Surrogate-model predictions

* magnesium silicon arsenide (110) (I$\bar{4}$2d) on top of magnesium bromide (0001) (P$\bar{3}$m1): estimated r2SCAN+rVV10 work of separation per unit area 0.16 J/m²